Surrogate-model predictions

[ML-HSE06 hybrid DFT] c-Si, Au substitutional complexed with a Pd substitutional: E_bind ((Au_Si-Pd_Si) (q = 0) formed from Au_Si (q = 0) + Pd_Si (q = 0), isolated defects minus complex) = 1.51 eV
[ML-estimated HSE06 hybrid DFT] zircon-type HfSiO4, Mg substitutional on Si complexed with a Nb substitutional on Hf (remark: shallow levels aren't counted): ε(2−/3−) − Ev = 5.99 eV
[ML-estimated HSE06 hybrid DFT] BN (space group F-43m), interstitial Cl next to interstitial Fe (remark: shallow levels aren't counted): ε(2+/+) − Ev = 2.32 eV
[surrogate HSE06 hybrid DFT] zircon (ZrSiO4), Mg substitutional on Si complexed with a W substitutional on Si: E_bind ((Mg_Si-W_Si) (q = -3) formed from Mg_Si (q = -2) + W_Si (q = -1), isolated defects minus complex) = -0.44 eV
[estimated HSE06 hybrid DFT] sinoite (Si2N2O), S substitutional on N complexed with a Co interstitial defect (remark: shallow levels aren't counted): ε(3+/2+) − Ev = 0.29 eV
[ML-HSE06 hybrid DFT] CuAu-type In0.5Ga0.5As, In-site vacancy complexed with a Fe interstitial defect, ordered alloy phase: E_bind (EF = Ev + Eg/2, isolated defects minus complex) = 1.43 eV
[ML-predicted HSE06 hybrid DFT] zinc-blende GaAs (space group #216), In substitutional on Ga complexed with a F interstitial defect: E_bind (n-type limit, EF = Ec, isolated defects minus complex) = 0.04 eV
[surrogate HSE06 hybrid DFT] HfO2 (space group Pca21), Lu on Hf's site next to interstitial O (remark: shallow levels aren't counted): ε(2+/+) − Ev = 0.52 eV
[ML-estimated r2SCAN meta-GGA] Nb (space group Im-3m), Re migration by the vacancy mechanism, bcc, on Nb's site, paired with a vacancy of Nb: migration barrier = 1.7 eV
[ML-HSE06 hybrid DFT] quartz (SiO2) (space group #154), Ca substitutional on Si complexed with an O-site vacancy: E_bind ((Ca_Si-V_O) (q = -2) formed from Ca_Si (q = -2) + V_O (q = 0), isolated defects minus complex) = 0.92 eV
[ML-HSE06 hybrid DFT] c-In2O3, La substitutional on In complexed with a Na substitutional on In (remark: shallow levels aren't counted): Ec − ε(−/2−) = 1.23 eV
[ML-predicted HSE06 hybrid DFT] α-SnO (space group #129), La substitutional on Sn complexed with a P substitutional on O: E_bind ((La_Sn-P_O) (q = 0) formed from La_Sn (q = +1) + P_O (q = -1), isolated defects minus complex) = 0.39 eV